Estimated by a model fitted to DFT

{"compound": "hafnon, HfSiO4", "system": "Nb on Si's site next to Ti on Si's site", "method": "ML-predicted HSE06", "binding energy of the complex formed via Nb_Si(+1) + Ti_Si(0) → Nb_Si–Ti_Si(+1) [eV]": 0.11}
{"compound": "4H-SiC", "system": "Fe_i interstitial beside a Cu_i interstitial", "method": "ML-HSE06", "remark": "shallow levels aren't counted", "thermodynamic +2/+1 level above the valence band [eV]": 1.5}
{"compound": "crystalline InGaZnO4, with Ga and Zn ordered in rows", "system": "Hf on In's site next to Mg on Ga's site", "method": "ML-HSE06", "complex binding energy for total charge +1 [eV]": 0.14}
{"compound": "rutile GeO2", "space_group": "P42/mnm", "system": "Sr on Ge's site next to a vacancy of O", "method": "ML-predicted HSE06", "remark": "shallow levels aren't counted", "CBM-referenced depth of ε(+2/+1) [eV]": 3.17}
{"compound": "zinc-blende GaSb", "system": "Nb on the Ga sublattice immediately neighbouring an interstitial Na atom", "method": "surrogate HSE06", "fixed-charge binding energy for Nb_Ga(0) + Na_i(+1) → Nb_Ga–Na_i(+1) [eV]": 0.14}
{"compound": "cubic Y2O3", "system": "nearest-neighbour configuration of the V_O defect and interstitial Li", "method": "surrogate HSE06", "remark": "shallow levels aren't counted", "transition level above valence band (+3/+2) [eV]": 2.82}
{"compound": "SiO2", "space_group": "P3221", "system": "Zr migration by the interstitial mechanism, α-quartz, charge +4", "method": "ML-predicted r2SCAN", "migration barrier [eV]": 1.1}
{"compound": "anatase TiO2", "space_group": "I41/amd", "system": "Br on O's site next to a vacancy of Ti", "method": "ML-HSE06", "remark": "shallow levels aren't counted", "transition level above valence band (+1/-1) [eV]": 1.87}